Estimates, from a fitted model

# ML-estimated temperature of fusion [K]; ML-estimated total thermal conductivity [W/(m K)]; ML-estimated Young's modulus [GPa]; ML-estimated modulus of rigidity [GPa]
K12Be2Fe2O11 | 1100 1.60 43.7 16.4
Rb2CeN2 (P-3m1, No. 164) | 1200 3.03 53 20.2
GdSbPt | 1900 2.81 135 53
Sm0.9Tb0.1ScO3 | 2300 2.33 221 88
Mg4Ga4Ag2HgS12 | 1200 0.91 56 20.6
F (P63/mmc, No. 194) | 76 2.47 8.7 3.49
Gd4Mn3Ge2I10 | 1000 0.69 31.4 12.4
Rb2Te0.48Se0.52Br6 | 880 0.423 19.2 7.5
Eu2AgHO4 | 1500 3.25 98 37.1
YF5 | 560 2.30 40.3 15.8
Tl2Ni | 760 22.4 59 21.1
Sr2ZrSi2 | 1700 4.16 87 35.9
CeIn2 | 1500 6.7 80 31.9
CrBPt | 1700 11.8 254 99
TlAuI4 | 590 0.452 19.2 7.3
Lu4InMn | 1400 1.33 90 35.2